A fitted model's guesses for real and hypothetical materials (not simulated directly).

A neutral Zn vacancy in ScZn12Cu3Ag8 (Amm2) (Zn-rich) was studied in ML-r2SCAN meta-GGA, where its E$_{form}$ equals 0.47 eV.

Within ML-HSE06 with spin–orbit coupling, the interface of Si$_{1-x}$Sn$_{x}$ (x = 0.125) with Si$_{1-x}$Sn$_{x}$ (x = 0.09375) grown on Si$_{0.78125}$Ge$_{0.21875}$(110) (remark: this method failed a lab check) is found to have a hole barrier from the first layer into the second layer of 0.10 eV.

Within ML-r2SCAN meta-GGA, Ba solute in Ag at 450 K is found to have a free energy of grain boundary segregation of -1.43 eV.

the rhombohedral MgBeAlTeAs$_{3}$(11-20) surface (R3m, #160) was studied in ML-r2SCAN+rVV10, where its E$_{surf}$ equals 0.73 J/m².

Within ML-r2SCAN meta-GGA, a dilute W impurity in hexagonal Sc (P6$_{3}$/mmc, #194) is found to have a dissolution energy from the elemental solute of 1.30 eV.

Within ML-r2SCAN meta-GGA, an Ir$_{3}$Nb/a-SiO$_{2}$ gate stack (remark: a learned potential made the glass) is found to have a work of adhesion W$_{ad}$ for rigid separation of 1.08 J/m².

a cubic AuZn (110)/high-temperature BaGeO$_{3}$ (001) stack was studied in ML-r2SCAN+rVV10 with HSE06 band edges (remark: this method failed a lab check), where its Schottky barrier height for electrons equals 1.42 eV.

Within ML-r2SCAN meta-GGA, CaIrFe (P-62m) is found to have a bare plasma frequency ω$_{pl}$ of 2.49 eV.

The (0001) surface of AcCd3As3 (R-3) was studied in ML-r2SCAN+rVV10, where its E$_{surf}$ equals 0.57 J/m².

triclinic Co$_{2}$ScGaO$_{6}$ (P1, #1) was studied in ML-r2SCAN+U, where its average electron effective mass equals 2.26 m0.

A dilute V solute in Pd (Fm-3m) was studied in ML-r2SCAN meta-GGA, where its dissolution energy from the elemental solute equals -1.54 eV.

an amorphous SiO$_{2}$–HfO$_{2}$ dielectric stack incorporating a layer of Cs–B–O with cation fractions of 75% Cs and 25% B was studied in ML-r2SCAN meta-GGA (remark: a learned potential made the glass; this method failed a lab check; the HfO2 is largely crystalline), where its V$_{t}$ shift equals -1.953 V.